Estimated by a model fitted to DFT

{"compound": "InGaZnO4", "system": "Sc_int^+1, ordered crystalline", "method": "ML-estimated r2SCAN", "energy barrier for diffusion (excluding formation) [eV]": 1}
{"compound": "α-quartz SiO2", "space_group": "P3221", "system": "Zn substituting for Si directly beside C at a site normally held by O", "method": "ML-estimated HSE06", "remark": "shallow levels aren't counted", "transition level above valence band (-1/-2) [eV]": 5.52}
{"compound": "diamond", "system": "In_C-V_C complex", "method": "ML-estimated HSE06", "binding energy of the pair in charge state +1 [eV]": 9.5}
{"compound": "cubic Y2O3", "space_group": "Ia-3", "system": "Zn on Y's site next to interstitial Li", "method": "ML-estimated HSE06", "defect-pair binding energy for Zn_Y(0) + Li_i(+1) → Zn_Y–Li_i(+1) [eV]": 0.67}
{"compound": "bulk 2H-MoS2", "system": "interstitial Na adjacent to the Ga-on-Mo substitution", "method": "estimated HSE06", "energy lowering upon pairing, Ga_Mo(-1) + Na_i(+1) → Ga_Mo–Na_i(0) [eV]": 0.6}
{"compound": "β-Si3N4", "system": "nearest-neighbour pair of the In-on-Si substitution and Mn at a site normally held by Si", "method": "ML-predicted HSE06", "binding energy of the complex formed via In_Si(-1) + Mn_Si(-1) → In_Si–Mn_Si(-2) [eV]": -0.47}
{"compound": "tetragonal GeO2", "system": "calcium on the germanium site next to a germanium vacancy", "method": "surrogate HSE06", "remark": "shallow levels aren't counted", "transition level above valence band (+1/0) [eV]": 0.42}
{"compound": "HfZrO4", "space_group": "Pc", "system": "nearest-neighbor pair of silicon substituting for zirconium and a Li_Zr substitution, an ordered alloy", "method": "ML-estimated HSE06", "binding energy when E_F lies at mid-gap [eV]": 0.78}
{"compound": "θ-Al2O3", "system": "C_i interstitial beside a Ga_Al substitution", "method": "ML-predicted HSE06", "pair binding energy for a Fermi level at the valence band's top [eV]": -0.02}
{"compound": "wurtzite GaN", "system": "Ge on Ga's site next to P on Ga's site", "method": "surrogate HSE06", "remark": "shallow levels aren't counted", "+3/+1 ionization level above the VBM [eV]": 2.41}
{"compound": "ZnO", "space_group": "P63mc", "system": "mobile interstitial Ti [+3], wurtzite", "method": "ML-predicted HSE06", "migration barrier [eV]": 1.27}
{"compound": "sinoite (Si2N2O)", "system": "Cr interstitial directly beside one Ni atom in an interstitial position", "method": "ML-HSE06", "binding energy in the neutral charge state [eV]": 0.86}
{"compound": "polar orthorhombic HfO2", "system": "Sc at a Hf site paired with W substituting for Hf", "method": "ML-predicted HSE06", "energy lowering upon pairing, Sc_Hf(-1) + W_Hf(+2) → Sc_Hf–W_Hf(+1) [eV]": 0.47}
{"compound": "zinc-blende SiC", "system": "complex of silver in place of one silicon atom and a nitrogen interstitial", "method": "surrogate HSE06", "pair binding energy for a Fermi level at mid-gap [eV]": 1.86}
{"compound": "ceria (CeO2)", "space_group": "Fm-3m", "system": "substitutional Sc on the Ce sublattice beside Be in place of one Ce atom", "method": "ML-estimated HSE06", "binding energy of the pair in charge state +2 [eV]": 0.93}
{"compound": "silicon", "system": "extra Si atom between lattice sites as a nearest neighbour of substitutional Pt on the Si site", "method": "estimated HSE06", "binding energy, neutral complex from neutral partners [eV]": 2.51}
{"compound": "c-BN", "system": "C occupying one N site directly beside a single Sc atom replacing B", "method": "ML-estimated HSE06", "binding energy of the -1 complex [eV]": -0.61}
{"compound": "wurtzite AlN", "system": "nearest-neighbour pair of the Be interstitial and C on the Al sublattice", "method": "estimated HSE06", "binding energy (attraction positive) for C_Al(-1) + Be_i(0) → C_Al–Be_i(-1) [eV]": 3.8}
{"compound": "rhombohedral LaAlO3", "system": "Br(i)(+1)", "method": "ML-estimated r2SCAN", "long-range migration barrier [eV]": 1.63}
{"compound": "anatase TiO2", "system": "interstitial Cu atom immediately neighbouring substitutional S on the O site", "method": "ML-HSE06", "binding energy (positive if they attract) (S_O(+6) + Cu_i(+2) → S_O–Cu_i(+8)) [eV]": -1.25}
{"compound": "wurtzite BeO", "space_group": "P63mc", "system": "N on O's site next to a vacancy of Be", "method": "surrogate HSE06", "pair binding energy at total charge -1 [eV]": 1.93}
{"compound": "bixbyite In2O3", "system": "W at a site normally held by In directly beside Li on the In sublattice", "method": "ML-estimated HSE06", "binding energy at E_F = mid-gap [eV]": 2.56}
{"compound": "TaC", "space_group": "Fm-3m", "system": "Zn on the Ta site paired with a Ta vacancy, rock-salt", "method": "surrogate r2SCAN", "kinetic barrier to long-range diffusion [eV]": 4.36}
{"compound": "hexagonal La2O3", "system": "S on the O sublattice in the first coordination shell of substitutional Sr on the La site", "method": "ML-predicted HSE06", "binding energy (positive if they attract) (between neutral defects) [eV]": 1.41}